Predictions of a model fitted to DFT for materials that may not exist (not calculations).

We ran ML-BEEF-vdW, on RPBE's structures on the (100) surface of Nb2Se5 (P21/m) and found that its E_ads(H) from BEEF-vdW is 0.4 eV.
When the (100) facet of PtAlCrO6 (P4_2nm, No. 102) is calculated with ML-r2SCAN meta-GGA, the E_surf is 1.4 J/m^2.
We ran ML-r²SCAN+rVV10 with HSE06 band edges on Sr2ZnN2(001) on an IrSb3(110) substrate and found that its Ev(film) - Ev(substrate) is -0.6 eV.
We ran an ML model of a learned potential on amorphous S47Al33Ta20 oxynitride with 29% N and found that its volumetric mass density is 4.2 g/cm^3.
We ran ML-r²SCAN+rVV10 on RbLaTeSe (R3m) and found that its E_form is -1.9 eV atom⁻¹.
When a film of Cd(0001) on LaAlO3(11−20) is calculated with ML-r²SCAN+rVV10 (remark: this method failed a lab check), the W_sep is 0.6 J/m^2.
We ran ML-r²SCAN with HSE06 band edges on the interface between Zr and AlGaN2(000-1) (remark: this method failed a lab check) and found that its electron barrier height is 0.9 eV.
When I4/mmm Rb2HgO2(001) on Cmcm BaPdS2(110), fit 2 is calculated with ML-r²SCAN+rVV10 (remark: this method failed a lab check), the W_sep is 0.4 J/m^2.
We ran ML-r²SCAN+rVV10 with HSE06 band edges on cubic C(111) on a cubic ZnS(111)B substrate, fit 3 and found that its Ev(film) - Ev(substrate) is 0.2 eV.
We ran ML-r²SCAN+rVV10 on Tl6RuI10 (P-1) and found that its modulus of rigidity is 6 GPa.
When a Sb substitutional on Ge (Sb_{Ge}) in Be2Ge2AsP3 (C2, No. 5) (in the growth that favours it most) is calculated with ML-r²SCAN with HSE06 band edges (remark: further charges may be stable), the energy of defect formation with the Fermi level at the gap centre is 1.2 eV.
When CaGa2SnO6 (R3, No. 146) is calculated with ML-r²SCAN+U, the hole effective mass mp* is 6 m_e.
We ran ML-DD-RSH-CAM on a Mg substitutional on In (Mg_{In}) in InGa3N4 (P-43m, No. 215) (remark: further charges may be stable) and found that its (0/-) CTL above the VBM is 0.4 eV.
We ran an ML model of a dielectric-dependent hybrid+SOC on a Sr0.5Ca0.5HfO3/KNbO3 heterostructure grown on SrTiO3(001) (remark: this method failed a lab check) and found that its Ec(second layer) - Ec(first layer) is -3.2 eV.
When Mo on V's site in CaV2O6 (C2/m) is calculated with ML-r²SCAN with HSE06 band edges (remark: further charges may be stable), the (+/0) CTL above the VBM is 3.4 eV.
We ran ML-r²SCAN with HSE06 band edges on H in an interstitial position (H_{i}) in HfO2 (hafnia) (Pca2_1, No. 29) (remark: further charges may be stable) and found that its (+/0) CTL above the VBM is 4.1 eV.
We ran ML-r2SCAN meta-GGA on Rb3LaCu3P9 (P1, No. 1) and found that its modulus of rigidity is 20 GPa.
When a F substitutional on Se (F_{Se}) in GaSe (gallium selenide) (R3m, No. 160) is calculated with ML-HSE06 hybrid DFT (remark: further charges may be stable), the (0/-) CTL above the VBM is 0.9 eV.
We ran ML-HSE06 hybrid DFT on the (001) facet of C12H14O16Sr3 (P-1, No. 2) (from the bulk band edges) and found that its VBM depth below vacuum is 7.0 eV.
When melt-quenched amorphous (In2O3)0.67(Ta2O5)0.19(Al2O3)0.14 is calculated with ML-r²SCAN+rVV10 (remark: a learned potential made the glass), the volumetric mass density is 6.8 g/cm^3.
We ran ML-HSE06 hybrid DFT on KAsO3 (potassium metaarsenate) (R-3, No. 148) and found that its E_form is -1.5 eV atom⁻¹.
When YPdScS3 (Cmcm) is calculated with ML-HSE06 hybrid DFT, the predicted energy band gap is 1.0 eV.
We ran an ML model of a dielectric-dependent hybrid+SOC on a SrTiO3/K0.5Na0.5Ta0.5Sb0.5O3 heterostructure grown on AgSbO3(001) (remark: this method failed a lab check) and found that its Ev(first layer) - Ev(second layer) is 0.9 eV.
We ran ML-r²SCAN with HSE06's shift on melt-quenched amorphous ZrO2–SiO2–TeO2 (44 mol% ZrO2, 44 mol% SiO2, 12 mol% TeO2) (remark: a learned potential made the glass; this method failed a lab check) and found that its predicted optical band gap (Tauc) is 4.9 eV.
When a β-In0.25Ga1.75O3/β-AlGaO3 heterostructure grown on β-In0.25Ga1.75O3(001) is calculated with an ML model of a dielectric-dependent hybrid+SOC (remark: this method failed a lab check), the Ev(first layer) - Ev(second layer) is 0.1 eV.
We ran ML-r2SCAN meta-GGA on melt-quenched amorphous Mg14Se47S39 (at.%) (remark: a learned potential made the glass) and found that its static relative permittivity is 8.
We ran ML-GW (G0W0 from r²SCAN) on SrMg24Zn3Ni4O32 (P-1, No. 2) and found that its predicted energy band gap is 4.9 eV.
When Ba3SbN (R-3m) is calculated with ML-HSE06 hybrid DFT, the predicted energy band gap is 1.2 eV.
We ran ML-r²SCAN+rVV10 on Co(0001) on V-ended V3Si(001) (A15 structure) (remark: this method failed a lab check) and found that its W_sep is 4.3 J/m^2.
We ran ML-r2SCAN meta-GGA on amorphous Sn52Ga31Se17 oxide (remark: a learned potential made the glass) and found that its static relative permittivity is 13.
We ran ML-HSE06 hybrid DFT on a Zn-on-N antisite (Zn_{N}) in ZnCN2 (zinc cyanamide) (R-3m, No. 166) (remark: further charges may be stable) and found that its (+/0) CTL above the VBM is 2.3 eV.
We ran ML-r²SCAN+rVV10 on Y4Te2SeS4 (C2/m, No. 12) (remark: without LO-TO splitting) and found that its highest optical phonon frequency at Γ is 319 cm⁻¹.